Read every value below as a machine-learned estimate of what the stated method would give, not as a calculation or measurement. Some random noise has been added.

Evaluating the E_bind (positive if bound) for neutral defects for a pair made of Fe incorporated on the Ge sublattice and Nb incorporated on the Si sublattice (Fe_Ge–Nb_Si) in zinc-blende Si0.5Ge0.5 (atomically ordered alloy) with ML-predicted DFT-HSE06 gives 2.8 eV.
Note that the ML-predicted DFT-HSE06 binding energy (positive if they attract) (between neutral defects) for H on O's site next to interstitial Al in ZrSiO4 (I41/amd) is 0.8 eV.
The value we adopt for the ML-predicted DFT-HSE06 binding energy (positive if they attract) (between neutral defects) of a carbon–chlorine defect pair (C_i–Cl_i) in ceria (CeO2) (Fm-3m) is 1.6 eV.
ML-predicted DFT-r2SCAN predicts the solute segregation energy (energy with the dopant at its preferred interface site less that with it in the semiconductor) for an extra Hf atom between lattice sites at the junction of MoNi$_3$ and Si (110) (remark: an idealized interface) to be about -3.08 eV.
